Values estimated by a neural network (not calculations)

Zn20Te9S6O5 [No. 215]
functional: ML-r2SCAN
bulk elastic modulus: 69 GPa

Ac4GeTe3 [No. 139]
functional: ML-r2SCAN
bulk elastic modulus: 53 GPa

intermetallic Ta4Mg5Zn [No. 123]
functional: ML-r2SCAN
bulk elastic modulus: 84 GPa

intermetallic TaPtGa [No. 25]
functional: ML-r2SCAN
bulk elastic modulus: 210 GPa